# Machine-learning estimates

According to ML-r2SCAN, Y2HfZnMoO9 (space group C2/m) has a modulus of rigidity (G) of 66 GPa. At the ML-r2SCAN+rVV10 level, amorphous As5Se91S4 (remark: a learned potential made the glass) shows a density (d) of 4.1 g/cc.